Estimated by a model fitted to DFT

MoSi2(001) grown on Ni3S2(01-12) / ML-predicted r2SCAN+rVV10 / interfacial work of separation: 3.21 J/m^2
Au(100) grown on Ag(100) / ML-predicted r2SCAN+rVV10 / interfacial work of separation: 2.75 J/m^2
NbGe2(10-10) grown on Pd(111) / ML-predicted r2SCAN+rVV10 / interfacial work of separation: 3.78 J/m^2
Fm-3m NiSi2(111) on Pm-3m Cu3Au(111) / ML-predicted r2SCAN+rVV10 / interfacial work of separation: 2.6 J/m^2
Mn2Au(103) grown on In2Ge2O7(010) / ML-predicted r2SCAN+rVV10 (remark: this method failed a lab check: work of separation) / interfacial work of separation: 1.87 J/m^2
P-3m1 Ac2O3(0001) on P-3m1 Mg3Sb2(0001) / ML-predicted r2SCAN+rVV10 / interfacial work of separation: 1.11 J/m^2
LiAlSi(110) grown on SnF3(100) / ML-predicted r2SCAN+rVV10 / interfacial work of separation: 1.44 J/m^2
LaCuO3(11-20) grown on RbPrSe2(10-14) / ML-predicted r2SCAN+rVV10 (remark: this method failed a lab check: work of separation) / interfacial work of separation: 1.37 J/m^2